tetragonal Si2CO6 (110) (P42/mnm, #136) by ML-r2SCAN+rVV10 → ionization energy 8.06 eV
monoclinic SmY2Ta3Te3O18 (P2/c, #13) by ML-r2SCAN+U → average electron effective mass 1.75 mₑ
La3MnFeTe7 (P63) by ML-HSE → high-frequency dielectric constant 10.0
a-Al0.6Sm0.4O1.5/GaSb by ML-r2SCAN with hybrid band edges (remark: a learned potential made the glass; this method failed a lab check; 4f levels left out) → CBO (Al0.6Sm0.4O1.5 relative to GaSb) 2.35 eV
triclinic NaErP2S6 (P-1, #2), interstitial Er (Er_i) by ML-DD-RSH-CAM (remark: further charges may be stable; 4f levels left out) → (0/1+) level relative to the valence band maximum 3.14 eV
Fm-3m NaBr(100) on Fm-3m RbF(100) by ML-r2SCAN+rVV10 with HSE06 band edges → VBO (NaBr relative to RbF) 2.02 eV
trigonal Li3LaAs2 (10-13) (P-3m1, #164), from the bulk band edges by ML-HSE → ionization energy 3.79 eV
monoclinic Ba4Ca3Be2P6 (100) (C2, #5) by ML-r²SCAN → surface energy γ 0.66 J/m2
tantalum-tellurium-sulfur glass (15 at.% Ta, 61 at.% Te and 24 at.% S) by ML-r2SCAN+rVV10 (remark: a learned potential made the glass) → mass density 5.59 g/cc
triclinic HfZr2Te3S3 (001) (P-1, #2), from the bulk band edges by ML-r2SCAN+rVV10 → ionization energy 5.42 eV
tantalum-arsenic glass (58 at.% Ta and 42 at.% As) by ML-r2SCAN+rVV10 (remark: a learned potential made the glass) → mass density 12.31 g/cc
Sr8ZnIn2 (C2/m) by ML-r²SCAN → ΔH_f -0.25 eV per atom
monoclinic Cs2K3Ba10Br25 (C2, #5) by ML-HSE → predicted band-gap energy 5.49 eV
hexagonal Nb16InAg (P63/mmc, #194) by ML-r²SCAN → ΔH_f 0.05 eV per atom
IrMo electrode on a-ZrO2 by ML-r²SCAN (remark: a learned potential made the glass) → work of adhesion W_ad for rigid separation 2.97 J/m2
tetragonal Rb6In2Hg3Ge4Se14 (I-4m2, #119), temperature: 300 by ML-r2SCAN+rVV10 → isotopically pure average lattice thermal conductivity at room temperature (r2SCAN, BTE) 0.295 W m-1 K-1